A fitted model's guesses for materials that may not exist (not simulated directly):

Calculations on the Pr–Se antisite pair in Pr₄As₃Se [Cmmm] (charge: 0) with ML-r2SCAN+rVV10 yield an E_f (close antisite pair) of 6.70 eV.
With ML-r2SCAN+rVV10, we obtain for the O–Li antisite pair in OH₇BiLi₉ [C2/c] (charge: 0) an E_f (close antisite pair) of 3.71 eV.